rhombohedral CoRhF6 (R-3, #148) was studied in ML-r2SCAN meta-GGA, where its conduction-band effective mass equals 8.0 mₑ.
Within ML-r2SCAN meta-GGA, the (113) surface plane of monoclinic ordered ZnSiAs1.5P0.5 (C2, #5) is found to have an ionization potential of 5.40 eV.
rhombohedral YAu4Zn2Al (R-3m, #166) was studied in ML-r2SCAN meta-GGA, where its Drude plasma frequency equals 6.13 eV.
Within ML-r2SCAN meta-GGA, the (110) surface plane of eta-carbide Mo4Ni2C is found to have a γ_surf of 2.99 J/m2.
Fe-Ta-Zr amorphous alloy (36 at.% Ta and 10 at.% Zr, balance Fe) was studied in ML-r2SCAN meta-GGA (remark: a learned potential made the glass), where its density equals 11.59 g/cc.
orthorhombic Sc4FeCo4O6 (Fmmm, #69) was studied in ML-r²SCAN+rVV10, where its formation energy from the elements equals -2.19 eV per atom.
Within ML-r2SCAN meta-GGA, the crystalline NbGaN2/amorphous ZrO2 interface, interfacial oxygen 2 nm⁻² (remark: a learned potential made the glass; this method failed a lab check) is found to have an effective metal work function of 3.97 eV.
a-Si18.6La14.3Sc5.8O49N12.3 was studied in an ML model of a learned potential, where its density equals 4.43 g/cc.
Within ML-r2SCAN meta-GGA, the Si(100)/Ti2Pd interface, with Sc segregated at the interface is found to have an areal energy density of the interface of -0.11 J/m2.
Within ML-r²SCAN+U+rVV10, monoclinic ordered MnI1.5Br0.5 (C2/m, #12) is found to have an effective hole mass of 1.27 mₑ.
Within ML-HSE06 + SOC, AlP/ZnCdSe (Zn fraction 0.9375), coherently strained to (001)-oriented GaAs (remark: this method failed a lab check) is found to have a conduction-band offset (second layer minus the first layer) of 0.24 eV.
Within ML-r2SCAN meta-GGA, tetragonal RaO2 (I4/mmm, #139) is found to have an effective hole mass of 2.68 mₑ.
Within ML-r²SCAN, quasi-harmonic to first order, tetragonal NiPdZn6 (P4/mmm, #123) is found to have a r²SCAN orientation-averaged coefficient of linear thermal expansion at room temperature of 17.8 ppm/°C.
Within ML-r²SCAN and r²SCAN+rVV10, orthorhombic Cu2SO4 (copper(I) sulfate) (Fddd, #70) is found to have a low-frequency dielectric constant of 7.8.
A H vacancy in triclinic Mg2Hf2O7·2H2O (P-1, #2) was studied in ML-HSE06 hybrid DFT (remark: further charges may be stable), where its acceptor ionization energy (0/-) equals 1.88 eV.
La2InF2 (I4/mmm) was studied in ML-HSE06 hybrid DFT, where its estimated band-gap energy equals 0.00 eV.
orthorhombic IrAu3P3 (Pmn2_1, #31) was studied in ML-r²SCAN+rVV10, where its estimated band-gap energy equals 0.00 eV.
In0.25Al0.0625Ga0.6875Sb/GaP, coherently strained to (001)-oriented In0.55Ga0.45As was studied in ML-HSE06 + SOC (remark: this method failed a lab check), where its valence-band offset (first layer minus the second layer) equals 0.92 eV.
Within ML-r²SCAN+rVV10, monoclinic C4H4CdN6S4 (C2/c, #15) is found to have an estimated band-gap energy of 3.14 eV.
Al0.5625Ga0.4375As0.125P0.875/GaP on GaP(001) was studied in ML-HSE06 + SOC (remark: this method failed a lab check), where its valence-band offset (first layer minus the second layer) equals -0.21 eV.
amorphous Si57Zn43 oxide was studied in ML-r²SCAN+rVV10 (remark: a learned potential made the glass), where its density equals 3.32 g/cc.
Mg(N3)2 (Fddd) was studied in ML-GW (G0W0 from r²SCAN), where its estimated band-gap energy equals 6.81 eV.
a Sn(100) coating on ZnO(10−10) was studied in ML-r²SCAN+rVV10 with HSE06 band edges, where its n-type Schottky barrier height equals -0.17 eV.
Within ML-HSE06 hybrid DFT, interstitial S in Al2Si3S9 (P21) (remark: further charges may be stable) is found to have a charge-state transition level (+/0) referenced to the VBM of 0.66 eV.
Within ML-r²SCAN+rVV10, the (130) surface plane of monoclinic La2V4Si2Sn2CN (C2, #5) is found to have an E_vac − E_F of 3.75 eV.
cubic SrF2(111)/monoclinic La2Si2O7(011) was studied in ML-r²SCAN+rVV10 with HSE06 band edges, where its valence-band offset (film minus the substrate) equals -3.10 eV.
The (211) surface plane of tetragonal ScTiSn (I4/mmm, #139) was studied in ML-r2SCAN meta-GGA, where its E_vac − E_F equals 3.77 eV.
Within ML-r²SCAN+U, orthorhombic FeLaSiO6 (Immm, #71) is found to have a modulus of rigidity of 73 GPa.
Within ML-r²SCAN+rVV10, a-Se-Sb-As-Ge (14 at.% Sb, 6 at.% As and 4 at.% Ge, balance Se) (remark: a learned potential made the glass) is found to have an E_form of -0.05 eV per atom.
triclinic CeCuSiTeS3 (P-1, #2) (temperature: 300) was studied in ML-r²SCAN+rVV10, where its average lattice thermal conductivity κ_L at room temperature without isotope scattering (Boltzmann transport equation, r2SCAN) equals 1.39 W/m·K.
Within an ML model of a dielectric-dependent hybrid + SOC, CaTiO3/AgTaO3, coherently strained to (001)-oriented SrTiO3 (remark: this method failed a lab check) is found to have a valence-band offset (first layer minus the second layer) of -0.58 eV.
monoclinic CaTh4NiP2O15 (P2_1, #4) was studied in ML-r²SCAN+U, where its conduction-band effective mass equals 22.2 mₑ.